These calculated values have been blurred a little, so none is exact

{"formula": "HfZrO4", "sg": "Pc", "case": "W on Hf's site next to a vacancy of Zr, an ordered alloy", "xc": "approximate HSE06 hybrid DFT", "remark": "v_Zr can rearrange into a lower defect; a level of W_Hf–v_Zr may be missing", "E_b ((W_Hf–V_Zr)′′ from W_Hf^{••} + V_Zr′′′′, energy released on pairing) [eV]": 2.01}
{"formula": "monoclinic HfO2", "case": "(V_O + S_O) complex", "xc": "approximate HSE06 hybrid DFT", "remark": "a level of S_O–v_O may be missing", "(0/2-) defect level below the bottom of the conduction band [eV]": 0.03}
{"formula": "α-quartz SiO2", "sg": "P3221", "case": "C on O's site next to interstitial F", "xc": "approximate HSE06 hybrid DFT", "remark": "C_O–F_i(+3) can rearrange into a lower defect; C_O–F_i(+3) may not be converged; C_O–F_i can rearrange into a lower defect; the host may rearrange around C_O–F_i(+3); F_i(+1) can rearrange into a lower defect; F_i can rearrange into a lower defect", "E_b ((C_O–F_i)^{•••} from C_O^{••} + F_i^{•}, energy released on pairing) [eV]": 4.34}
{"formula": "diamond cubic Si", "case": "(Cl_i + Ge_Si) complex", "xc": "approximate HSE06 hybrid DFT", "E_b ((Ge_Si–Cl_i)^{•} from Ge_Si^{×} + Cl_i^{•}, energy released on pairing) [eV]": -0.16}